These calculated values have been blurred a little, so none is exact.

Using approximate r²SCAN, we find that the partition energy in In0.5Al0.5As relative to In0.5Ga0.5As for O in place of As at the interface of In0.5Al0.5As on In0.5Ga0.5As(001) (1.44×10¹⁴ per cm²) is -1.1 eV.
What does approximate HSE06 + spin-orbit coupling give for the dopant segregation energy referenced to the bulk of phosphorus replacing silicon at site 2 (surrounded by 1 Ti and 4 Si) in atomic plane 2 of sample 26 of an amorphous Ti0.50Si0.50 contact on silicon? -0.59 eV.
System: Mo with Sc in solid solution (500 K); functional: approximate r²SCAN; segregation energy at the most favourable site: -0.9 eV.
With the approximate r²SCAN functional, the E_a for diffusion for vacancy-assisted diffusion of substitutional Ru on Cu sites in cubic Cu (#225, fcc) works out to about 2.36 eV.
With approximate r²SCAN, the binding energy between a solute atom and a vacancy (positive if favourable) for vacancy-assisted diffusion of substitutional Ag on Rh sites in cubic Rh (#225, fcc) is about 0.20 eV.
In approximate r2SCAN+rVV10, the work of separation W_sep associated with Ta2N(11-2-1) covered by Sn(100) is about 1.7 J m-2.
For the complex formed by substitutional Be on the Ga site and substitutional Be on the Ga site in CuAu-I ordered In0.5Ga0.5As (#115, ordered alloy structure) (remark: Be_Ga–Be_Ga(-2) can rearrange into a lower defect), approximate r²SCAN gives the E_bind (Be_{Ga}[-1] + Be_{Ga}[-1] ⇌ (Be_{Ga}–Be_{Ga})[-2], energy cost of separating the pair) as about 0.2 eV.
The short answer is that the approximate r2SCAN+rVV10 with HSE06 band edges conduction-band offset (top layer minus the bottom layer) for the PtSeS/MoTeS vdW heterojunction is 0.45 eV.
Approximate r²SCAN puts the grain-boundary segregation free energy ΔG_seg for Ta with Os in solid solution (700 K) at -0.28 eV.
Question: For In2Se3-tet on WTe2 (remark: this method failed a lab check: barrier for holes), what is the valence-band offset (bottom layer minus the top layer) in approximate r2SCAN+rVV10 with HSE06 band edges? Answer: 0.74 eV.
For Sb for Si in plane 3 (site 1, with 2 Ge and 2 Si as neighbours) at a contact of amorphous Ti0.50(Si,Ge)0.50 on Si0.5Ge0.5, sample 1, we find the approximate r2SCAN (VASP, relaxed, spin orbit: False) dopant segregation energy referenced to the bulk to be about -0.3 eV.
For substitutional Si on the Ge site at the GaAs/Ge(110) interface (1.46×10¹⁴/cm²), the interfacial segregation energy (Ge bulk reference) at the approximate r²SCAN level of theory is -0.06 eV.
For the conduction-band offset (film minus the substrate) for Fm-3m GeTe(110) on Pnma LaInO3(001), the approximate r2SCAN+rVV10 with HSE06 band edges value is -0.68 eV.
Modelling In in place of Ge or Si at the interface of Si0.75Ge0.25 on Si(001) (1.69×10¹⁴ per cm²) (remark: the alloy is an ordered stand-in) with approximate r²SCAN, one finds that the ΔE_seg (Si0.75Ge0.25 bulk → interface) is about 0.0 eV.
The approximate HSE (+2/+1) level relative to the valence band maximum for a missing In atom in bixbyite In2O3 (remark: v_In(+2) can rearrange into a lower defect; the host may rearrange around v_In(+2); the host may rearrange around v_In(+1)) is 0.60 eV.
The table lists the approximate HSE (+1/0) level relative to the valence band maximum for O vacancy in bixbyite In2O3 (Ia-3) (remark: at or just beyond a band edge in HSE06) as about 3.1 eV.
